These calculated values have been blurred a little, so none is exact

HfZrO4 in Pc, W substituting for Hf immediately neighbouring a single N atom replacing O, an ordered alloy
functional: approximate HSE06
remark: a level of N_O–W_Hf may be missing
E(+1/0) − E_VBM: 3.69 eV

wurtzite GaN in P63mc, one B atom in place of a host Ga atom adjacent to B substituting for Ga
functional: approximate HSE06
binding energy for E_F pinned at the conduction band's bottom: -0.07 eV

bixbyite In2O3, Ga_In-Zr_In pair
functional: approximate HSE06
binding energy for Ga_In(0) + Zr_In(+1) → Ga_In–Zr_In(+1): 0.28 eV

baddeleyite (ZrO2), first-neighbour pair formed by F at a site normally held by O and interstitial F
functional: approximate HSE06
remark: F_O–F_i can rearrange into a lower defect; F_i can rearrange into a lower defect
fixed-charge binding energy (q = -1): 0.58 eV

alpha-Al2O3 in R-3c, Ca_Al substitutional defect as a nearest neighbour of the O vacancy
functional: approximate HSE06
fixed-charge binding energy for Ca_Al(0) + v_O(+2) → Ca_Al–v_O(+2): 1.43 eV

4H-SiC, B substituting Si and migrating via a Si vacancy, q = -2, unpaired electrons: 3
functional: approximate r2SCAN
migration barrier (within the (0 0 1) plane): 3.68 eV

monoclinic HfO2, one Lu atom in place of a host Hf atom and Sn occupying one Hf site on neighbouring sites
functional: approximate HSE06
pair binding energy at total charge 0: 0.33 eV

C in Fd-3m, Al on C's site next to N on C's site
functional: approximate HSE06
binding energy of the pair in charge state -2: 1.58 eV

β-Ga2O3, one Zn atom in place of a host Ga atom adjacent to Zn occupying one Ga site
functional: approximate HSE06
binding energy (positive if they attract) (Zn_Ga(0) + Zn_Ga(0) → Zn_Ga–Zn_Ga(0)): 0.49 eV

alpha-quartz SiO2 in P3221, vacancy of O next to a vacancy of O
functional: approximate HSE06
binding energy (positive if they attract) (between neutral defects): 0.04 eV

zinc-blende InP, In monovacancy next to P occupying one In site
functional: approximate HSE06
remark: P_In–v_In can rearrange into a lower defect; v_In(0) can rearrange into a lower defect; the host may rearrange around v_In(0); v_In can rearrange into a lower defect
binding energy (positive if they attract) (between neutral defects): 2.43 eV

alpha-CaF2, V_F vacancy next to a H_i interstitial
functional: approximate HSE06
remark: the atom fills the vacancy
E_B (neutral): 4 eV

bulk hexagonal BN, B occupying one N site next to substitutional C on the N site
functional: approximate HSE06
remark: B_N–C_N(-3) may not be converged
transition level for -2/-3 relative to the VBM: 5.1 eV

zinc-blende AlAs, Be_Al-H_i complex
functional: approximate HSE06
remark: Be_Al–H_i(-2) is lower with its parts further apart
energy lowering upon pairing, Be_Al(-1) + H_i(-1) → Be_Al–H_i(-2): -0.59 eV

ZrN, Si(Zr) diffusing via V(Zr), rock-salt
functional: approximate r2SCAN
remark: The lowest form has the vacancy as far from the guest as the definition allows, so they may repel, and be kept together only by the definition
energy barrier for diffusion (excluding formation) (in all three dimensions): 2.38 eV

bulk 2H-WS2, N_S-O_S pair
functional: approximate HSE06
binding energy for E_F pinned at mid-gap: -0.01 eV